# Surrogate-model predictions for real and hypothetical materials (not first-principles results)

ZnCu2O4 in R3m was studied in ML-DFT (r2SCAN) (remark: without LO-TO splitting), where its highest-frequency Γ mode without LO–TO splitting equals 641 cm^-1. Sr2Be3Te7P2S2 in P-3 was studied in ML-r²SCAN+rVV10 (remark: without LO-TO splitting), where its highest-frequency Γ mode without LO–TO splitting equals 707 cm^-1. VCsO2 in C2/m was studied in ML-r²SCAN+U (remark: without LO-TO splitting), where its highest-frequency Γ mode without LO–TO splitting equals 721 cm^-1. Within ML-r²SCAN+U, MnP2O4 in I4_1/a (remark: without LO-TO splitting) is found to have a highest-frequency Γ mode without LO–TO splitting of 1080 cm^-1. Within ML-r²SCAN+rVV10, Zn2Ba2Sb3 in C2/m (remark: without LO-TO splitting) is found to have a highest-frequency Γ mode without LO–TO splitting of 196 cm^-1. Hg6Ag5In5Cd4Te20 in R-3m was studied in ML-DFT (r2SCAN) (remark: without LO-TO splitting), where its highest-frequency Γ mode without LO–TO splitting equals 179 cm^-1. Within ML-DFT (r2SCAN), PtGe11O24 in C2/c (remark: without LO-TO splitting) is found to have a highest-frequency Γ mode without LO–TO splitting of 853 cm^-1. TaAg3Te4 in P-43m was studied in ML-r²SCAN+rVV10 (remark: without LO-TO splitting), where its highest-frequency Γ mode without LO–TO splitting equals 201 cm^-1. Within ML-DFT (r2SCAN), Co3Ca9Ba4Sb9N2 in Cmcm (remark: without LO-TO splitting) is found to have a highest-frequency Γ mode without LO–TO splitting of 563 cm^-1. HgAg2Li2F7 in P2_1/c was studied in ML-DFT (r2SCAN) (remark: without LO-TO splitting), where its highest-frequency Γ mode without LO–TO splitting equals 482 cm^-1. Within ML-r²SCAN+U, Co7O2(SbO6)(SbO4) in Imma (remark: without LO-TO splitting) is found to have a highest-frequency Γ mode without LO–TO splitting of 725 cm^-1. Y3AsS6 in Cmc21 was studied in ML-DFT (r2SCAN) (remark: without LO-TO splitting), where its highest-frequency Γ mode without LO–TO splitting equals 358 cm^-1. Within ML-DFT (r2SCAN), Bi3Ag25O18 in Pmc2_1 (remark: without LO-TO splitting) is found to have a highest-frequency Γ mode without LO–TO splitting of 549 cm^-1. Within ML-DFT (r2SCAN), GaPO4 in P21/c (remark: without LO-TO splitting) is found to have a highest-frequency Γ mode without LO–TO splitting of 1195 cm^-1. Hg3Cu2ScF19 in P2_12_12 was studied in ML-DFT (r2SCAN) (remark: without LO-TO splitting), where its highest-frequency Γ mode without LO–TO splitting equals 659 cm^-1. InPb2NaCl8 in P2/m was studied in ML-r²SCAN+rVV10 (remark: without LO-TO splitting), where its highest-frequency Γ mode without LO–TO splitting equals 276 cm^-1. Within ML-DFT (r2SCAN), Be15Co8Ti6 in Fm-3m (remark: without LO-TO splitting) is found to have a highest-frequency Γ mode without LO–TO splitting of 635 cm^-1. Sc3GaO in C2/m was studied in ML-DFT (r2SCAN) (remark: without LO-TO splitting), where its highest-frequency Γ mode without LO–TO splitting equals 446 cm^-1. Within ML-r²SCAN+U, Ga3Fe4F22 in P4/mmm (remark: without LO-TO splitting) is found to have a highest-frequency Γ mode without LO–TO splitting of 702 cm^-1. Within ML-r²SCAN+U+rVV10, MnPbCs2Cl6 in P-1 (remark: without LO-TO splitting) is found to have a highest-frequency Γ mode without LO–TO splitting of 267 cm^-1. TaCs3S4 in Pnma was studied in ML-r²SCAN+rVV10 (remark: without LO-TO splitting), where its highest-frequency Γ mode without LO–TO splitting equals 446 cm^-1. MgZn3C4O12 in R-3 was studied in ML-DFT (r2SCAN) (remark: without LO-TO splitting), where its highest-frequency Γ mode without LO–TO splitting equals 1462 cm^-1. GaCrMg3O6 in R3m was studied in ML-DFT (r2SCAN) (remark: without LO-TO splitting), where its highest-frequency Γ mode without LO–TO splitting equals 700 cm^-1. Y2O2Te in I4/mmm was studied in ML-DFT (r2SCAN) (remark: without LO-TO splitting), where its highest-frequency Γ mode without LO–TO splitting equals 510 cm^-1.